Formula, Symmetry, Case, Method, Remark, Result
Ba1 Ca3 F2 N1 P1, "P2_1, #4", for T = 300 K, ML-DFT-r2SCAN, -, lattice thermal diffusivity α_L 1.14 mm²/s
Ga1 Ni2 Pt8, "P4/mmm, #123", -, ML-DFT-r2SCAN, -, plasmonic figure of merit −ε′/ε″ at 633 nm 0.57
lithium diarsenate, "P-1, #2", -, ML-r2SCAN shifted to the HSE06 gap, -, Abbe value 57.6
As1 B2 Pd6, "Immm, #71", -, ML-DFT-r2SCAN, -, Fermi-surface rms average of v_F 4.88 ×10⁵ m/s
interface between Al(111) and MgSiN2(100), -, -, ML-r2SCAN+rVV10, this method failed a lab check, angle of contact 17 deg
Cd2 Co1 Ni1 O8 W1, "R-3, #148", -, ML-r2SCAN+U and HSE06, -, intensity of the strongest infrared line 3220 km/mol
K2Li(SCN)3, Pna21, -, ML-DFT-r2SCAN, -, phonon free energy F_ph(50 K) 78.1 meV atom⁻¹
As4 Co1 Cr3, "Pbcm, #57", -, ML-DFT-r2SCAN, -, ratio of bulk modulus to shear modulus 1.50
SbF5, P63/mmc, -, ML-r2SCAN+rVV10 shifted to the HSE06 gap, -, refractive index n (λ = 589 nm) 1.44
Sm1 Sn1 Tl1, "P-62m, #189", -, ML-DFT-r2SCAN, -, C13 41 GPa
pyrochlore gadolinium ruthenate, -, -, ML-r2SCAN+U, -, spin-orbit-corrected formation energy per atom -2.47 eV per atom
Ba1 In2 Mg1 Ru1, "P4/mmm, #123", -, ML-DFT-r2SCAN, -, T_vis of a 10 nm film 28.4 %
Pr4Co3Ni6Ru, P-3m1, -, ML-DFT-r2SCAN, -, smallest intraband plasma frequency 1.71 eV
Ac1 F8 Na2 Pu1, "P2_12_12_1, #19", -, ML-DFT-r2SCAN, -, cohesive energy (E_coh) 5.17 eV per atom
O8 S2 Ti1, "Cmmm, #65", -, ML-r2SCAN+rVV10, -, cohesive energy (E_coh) 4.91 eV per atom
Co1 Ir3 Rh7 W3 Y3, "I4mm, #107", -, ML-DFT-r2SCAN, -, electronic density of states at the Fermi level N(E_F) 0.530 per eV per atom